# Predictions of a model fitted to DFT (not first-principles results)

Rb3In2SeS5 (space group P-3m1) was studied in ML-r2SCAN+rVV10 and r2SCAN, where its average LO phonon energy equals 24.0 meV.

Within ML-r2SCAN meta-GGA, SrTiOSe2 (space group P212121) is found to have an average LO phonon energy of 34.9 meV.

Within ML-r2SCAN meta-GGA, Sb10W3O24 (space group C2) is found to have an average LO phonon energy of 47.8 meV.

Within ML-r2SCAN meta-GGA, Li3VO4 (space group Pba2) is found to have an average LO phonon energy of 86.2 meV.

Ca3In(BO3)3 (space group R-3) was studied in ML-r2SCAN meta-GGA, where its average LO phonon energy equals 56.9 meV.

CaSrTa2O7 (space group Immm) was studied in ML-r2SCAN meta-GGA, where its average LO phonon energy equals 70.6 meV.

ZnIn2Te4 (space group I-4) was studied in ML-r2SCAN+rVV10 and r2SCAN, where its average LO phonon energy equals 20.5 meV.

La2(CN2)3 (space group C2/m) was studied in ML-r2SCAN meta-GGA, where its average LO phonon energy equals 52.1 meV.

FrErS2 (space group P63/mmc) was studied in ML-r2SCAN+rVV10 and r2SCAN, where its average LO phonon energy equals 31.7 meV.

CaAl2As2O7 (space group Pnma) was studied in ML-r2SCAN meta-GGA, where its average LO phonon energy equals 62.3 meV.

Au3VSe4 (space group P-43m) was studied in ML-r2SCAN+rVV10 and r2SCAN, where its average LO phonon energy equals 12.8 meV.

Within ML-r2SCAN meta-GGA, CaPdTeO6 (space group Cm) is found to have an average LO phonon energy of 57.1 meV.

ordered Ba0.75Sr0.25ZrO3 (space group Pmmm) was studied in ML-r2SCAN meta-GGA, where its average LO phonon energy equals 68.0 meV.

Within ML-r2SCAN meta-GGA, Ta2Ir2InP (space group I-42d) is found to have an average LO phonon energy of 30.8 meV.

Na2YScSe4 (space group R-3m) was studied in ML-r2SCAN+rVV10 and r2SCAN, where its average LO phonon energy equals 30.7 meV.

Ba(OH)2 (space group Pnma) was studied in ML-r2SCAN meta-GGA, where its average LO phonon energy equals 46.6 meV.

Within ML-r2SCAN meta-GGA, CaIn2ZrO6 (space group R3) is found to have an average LO phonon energy of 72.0 meV.

Mg2Sc3GaAgF17 (space group Cmmm) was studied in ML-r2SCAN meta-GGA, where its average LO phonon energy equals 54.4 meV.

Within ML-r2SCAN+rVV10 and r2SCAN, Ca2CdTe3 (space group Pnma) is found to have an average LO phonon energy of 21.5 meV.

Cs2UO2F4 (space group C2/m) was studied in ML-r2SCAN+rVV10 and r2SCAN, where its average LO phonon energy equals 29.6 meV.

SrLa2PtO5 (space group P4/mbm) was studied in ML-r2SCAN meta-GGA, where its average LO phonon energy equals 44.1 meV.

Ba3Sr4BeC8O24 (space group Fmm2) was studied in ML-r2SCAN meta-GGA, where its average LO phonon energy equals 40.8 meV.

Within ML-r2SCAN+rVV10 and r2SCAN, Rb2Te2 (space group P63/mmc) is found to have an average LO phonon energy of 12.0 meV.

AuP (space group P212121) was studied in ML-r2SCAN meta-GGA, where its average LO phonon energy equals 16.2 meV.

Within ML-r2SCAN+rVV10 and r2SCAN, CsErS2 (space group P63/mmc) is found to have an average LO phonon energy of 33.0 meV.

ordered K1.5Na1.5LuO3 (space group P2/m) was studied in ML-r2SCAN meta-GGA, where its average LO phonon energy equals 49.3 meV.

InNb3(PO4)6 (space group P1) was studied in ML-r2SCAN meta-GGA, where its average LO phonon energy equals 83.8 meV.

Within ML-r2SCAN+rVV10 and r2SCAN, NaTlF4 (space group P2/c) is found to have an average LO phonon energy of 39.8 meV.

BaMg(SO4)2 (space group P-3) was studied in ML-r2SCAN meta-GGA, where its average LO phonon energy equals 44.4 meV.

MgGa2S4 (space group I-4) was studied in ML-r2SCAN+rVV10 and r2SCAN, where its average LO phonon energy equals 42.2 meV.

Within ML-r2SCAN meta-GGA, Ba2VN3 (space group C2/c) is found to have an average LO phonon energy of 44.3 meV.

Within ML-r2SCAN meta-GGA, LiAg(NO2)2 (space group Fdd2) is found to have an average LO phonon energy of 32.4 meV.